Predictions of a model fitted to DFT for known or invented materials (not first-principles results).

crystal; space group; functional; estimated band gap Eg [eV]
C₁₃H₂₀N₂O; P1̄; ML-HSE06; 4.50
Ba₄Zr₂SnTeS₁₂; P2₁; ML-HSE06; 1.59
calcium cadmium oxide (CaCdO₂); C2/m; ML-HSE06; 3.10
Lu₁₇Al₆AsO₃₆; P1; ML-HSE06; 4.58